Estimates, from a fitted model

ML-estimated Debye temperature [K]
lithium calcium arsenide LiCaAs: 386
Mn4CuHPt3: 287
magnesium sodium aluminum silicide Mg2NaAlSi2: 421
Nd-In-Ni compound NdInNi: 228
Rb2SbAg: 133
Zr-Ta-Nb compound ZrTaNb: 195
niobium sulfide Nb5S4: 377
hexagonal Fe-Ru compound Fe0.41Ru0.59 (P63/mmc, hexagonal): 492
Ce-Pd-Y compound CePd2Y2: 159
lanthanum platinum silicide LaPt0.6Si1.4: 338
Fd-3m TaZn2: 355
osmium molybdenum palladium telluride Os0.08Mo0.92PdTe5: 166
CaLiBaGe: 224
Tb6Ni10Si6Ga6Ru3: 337
Ta4Te16Pt3: 164
Ca2Y(ZnO2)4: 441
gallium telluride Ga23Te6: 214
niobium molybdenum boride Nb0.3Mo0.7B2: 743
Eu-Fe-Ru compound Eu2Fe10Ru3: 315
Mn-In-Au compound MnInAu2: 160
rubidium arsenide RbAs2: 159
NaCd(FeO2)3: 447
Tb-Ni-In-Pt compound Tb2Ni1.78In0.8Pt0.2: 249
Mn2.47GaFe0.13: 390